Machine-learning estimates, not calculations

monoclinic HfO2 [P21/c], Al_Hf-N_i pair by ML-HSE06 => neutral complex dissociation energy 3.05 eV